| crystal | space group | system | theory | remark | result |
|---|---|---|---|---|---|
| Na6WN4 | P42/nmc | - | ML-r²SCAN | - | me* along c 0.7 m₀ |
| Na2Al4O7 | P-1 | - | ML-r²SCAN+U | - | ZPE 82 meV atom⁻¹ |
| BiCuPtS3 | P212121 | - | ML-r²SCAN | - | polaron mass for electrons 0.4 m₀ |
| ordered InAs0.25P0.75 | Amm2 | S at the P position | ML-r²SCAN+rVV10 with HSE06 band edges | further charges may be stable | E_CBM - E(+/0) 0.0 eV |
| Y2SnS4 | Cmcm | - | ML-r²SCAN+rVV10 | - | effective hole mass for density of states calculations 1.1 m₀ |
| Sb2CuSe4 | P4/ncc | - | ML-r²SCAN | - | vibrational free energy at 1000 K -494 meV atom⁻¹ |
| MoMnCo2 | P4/mmm | - | ML-r²SCAN | - | absorptive part of the interband relative permittivity at 5 eV 9 |
| Ba2GaO3 | P-1 | - | ML-r²SCAN | - | mean energy of the longitudinal polar phonons 41 meV |
| CeZrTa4Ga2 | P-6m2 | - | ML-r²SCAN | - | single-crystal elastic constant C13 86 GPa |
| Cu3TaTe2Se2 | Cmm2 | - | ML-HSE | - | optical index n 2.6 |
| PtZr2 | R-3m | - | ML-r²SCAN+rVV10 | - | cohesive energy with SOC 6.5 eV atom⁻¹ |
| C10H16CdN6AlO2 | C2/c | - | ML-r²SCAN+rVV10 | - | Debye characteristic temperature 279 K |
| WS2 (tungsten(IV) sulfide) | R3m | F at the S position, at the defect's most favorable μ limit | ML-r²SCAN+rVV10 with HSE06 band edges | further charges may be stable | defect formation energy of the -1 charge state for EF at the valence band edge 3.1 eV |
| AcMgRh2 | Fm-3m | - | ML-r²SCAN+rVV10 | - | total magnetic moment per atom 0.00 Bohr magnetons per atom |
| KTm2V5Se8S3 | Cm | 300 K | ML-r²SCAN | - | frequency at 90% cumulative lattice thermal conductivity 112 cm^-1 |
| KCu2O4 | Fd-3m | neutral missing O atom | ML-r²SCAN | - | M_tot(with vacancy) − M_tot(pristine) -0.08 μB |